These calculated values have been blurred a little, so none is exact

When Hf on La's site next to Zr on La's site in hexagonal La2O3 (P-3m1) is calculated with approximate HSE06 (remark: a level of Hf_La–Zr_La(-1) may be missing), the thermodynamic charge transition level (0/-1) from the valence band is 5.01 eV.
We ran approximate HSE06 on Cu on Ga's site next to Mg on Ga's site in zinc-blende GaAs and found that its energy of the -2/-3 transition above the valence band top is 0.86 eV.